Neural-network predictions for possibly hypothetical materials (not simulated directly).

The (10$\bar{1}$4) surface plane of Ru$_2$Pb$_3$O$_9$ (R$\bar{3}$m, No. 166) was studied in ML-RPBE, where its E$_{ad}$ of O using RPBE equals 2.21 eV.
Within ML-RPBE, the (010) surface plane of GaNiCo$_3$Mn$_2$Si (Pmn2$_1$, No. 31) is found to have an E$_{ad}$ of H using RPBE of -0.57 eV.